Machine-learning estimates, not calculations

According to estimated r2SCAN+rVV10, ScPd3(110) on Cu2SiSe3(010) (remark: this method failed a lab check: work of separation) has an ideal work of separation of 2.27 J/m2. According to estimated r2SCAN+rVV10, Cu3Au(110) on cubic LaAlO3(110) (remark: this method failed a lab check: work of separation) has an ideal work of separation of 1.51 J/m2. According to estimated r2SCAN+rVV10, I4/mmm Rb2HgO2(110) on F-43m AlP(110) has an ideal work of separation of 0.96 J/m2. According to estimated r2SCAN+rVV10, Ta(100) on ZrGe2(001) has an ideal work of separation of 3.48 J/m2. According to estimated r2SCAN+rVV10, Be(10-11) on BaPd(111) has an ideal work of separation of 2.07 J/m2. According to estimated r2SCAN+rVV10, Pt2B(0001) on ErMg(111) has an ideal work of separation of 3.94 J/m2. At the estimated r2SCAN+rVV10 level, I-42d MgGeAs2(110) on Cmcm KCuO2(010) shows an ideal work of separation of 0.24 J/m2. At the estimated r2SCAN+rVV10 level, HoAs(100) on tetragonal GeO2(100) (remark: this method failed a lab check: work of separation) shows an ideal work of separation of 0.88 J/m2. According to estimated r2SCAN+rVV10, δ-NbN(100) on Cu2GeSe3(010) (remark: this method failed a lab check: work of separation) has an ideal work of separation of 1.38 J/m2. At the estimated r2SCAN+rVV10 level, VIr3(110) on Ta3AlC2(0001) shows an ideal work of separation of 6.32 J/m2. At the estimated r2SCAN+rVV10 level, AuSn(10-10) on ThSe(100) shows an ideal work of separation of 1.4 J/m2. According to estimated r2SCAN+rVV10, NbC(100) on SnO2(100) (remark: this method failed a lab check: work of separation) has an ideal work of separation of 1.59 J/m2. At the estimated r2SCAN+rVV10 level, R-3m Bi3Se4(0001) on R-3 BiI3(01-12) (remark: this method failed a lab check: work of separation) shows an ideal work of separation of 0.2 J/m2. According to estimated r2SCAN+rVV10, Nb2C(100) on Hf2S(10-12) has an ideal work of separation of 3.53 J/m2. According to estimated r2SCAN+rVV10, a film of Cu(001) on Mo2N(101) (remark: this method has passed no lab check, and failed one on pairs that react) has an ideal work of separation of 3.07 J/m2. According to estimated r2SCAN+rVV10, Ti3AlN(100) on SrAg5(10-10) has an ideal work of separation of 2.09 J/m2. According to estimated r2SCAN+rVV10, CoSi2(111) on SnO(001) (remark: this method failed a lab check: work of separation) has an ideal work of separation of 0.64 J/m2. At the estimated r2SCAN+rVV10 level, P4/mbm Hf3Ge2(110) on Fm-3m InTe(110) shows an ideal work of separation of 1.89 J/m2. At the estimated r2SCAN+rVV10 level, LaZn5(11-21) on Ni(100) shows an ideal work of separation of 3.63 J/m2. According to estimated r2SCAN+rVV10, Pm-3m YbIn(111) on Fm-3m YH2(111) has an ideal work of separation of 1.55 J/m2. At the estimated r2SCAN+rVV10 level, Pm-3m ErMg(111) on Pm-3m HoTl(111) shows an ideal work of separation of 2.65 J/m2. At the estimated r2SCAN+rVV10 level, PdGa(111) on Rh2P(111) shows an ideal work of separation of 3.07 J/m2. At the estimated r2SCAN+rVV10 level, MgH2(100) on Lu2WO6(001) shows an ideal work of separation of 1.73 J/m2. According to estimated r2SCAN+rVV10, NdS(100) on FeRh(110) has an ideal work of separation of 1.76 J/m2. According to estimated r2SCAN+rVV10, Pd2Si(10-10) on Ru(0001) has an ideal work of separation of 3.92 J/m2. According to estimated r2SCAN+rVV10, Nb3Si2(110) on Mo3B2(201) has an ideal work of separation of 4.66 J/m2. According to estimated r2SCAN+rVV10, Ge(111) on Ba2ZnSb2(110) has an ideal work of separation of 0.97 J/m2. According to estimated r2SCAN+rVV10, LaS(100) on AgInS2(110) (remark: this method failed a lab check: work of separation) has an ideal work of separation of 1.38 J/m2. At the estimated r2SCAN+rVV10 level, Pm-3n W(111) on P4/mmm FePd(101) shows an ideal work of separation of 4.31 J/m2. According to estimated r2SCAN+rVV10, Co2Si(001) on ThGe(100) has an ideal work of separation of 2.85 J/m2. At the estimated r2SCAN+rVV10 level, Pnnm OsAs2(010) on Fm-3m CaF2(110) shows an ideal work of separation of 0.42 J/m2. According to estimated r2SCAN+rVV10, Pm-3m Cu3Au(100) on Pm-3m ScPd3(100) has an ideal work of separation of 3.31 J/m2.